Machine-learning estimates, not calculations

α-Ta(100) deposited on orthorhombic antiperovskite Ba3GeO(010) | ML-r²SCAN+rVV10 (remark: this method failed a lab check: work of separation) | work of separation (WoS) 1.25 J m⁻²
hexagonal ScTe(10-10) deposited on tetragonal Ba2ZnN2(101) | ML-r²SCAN+rVV10 (remark: this method failed a lab check: work of separation) | work of separation (WoS) 0.4 J m⁻²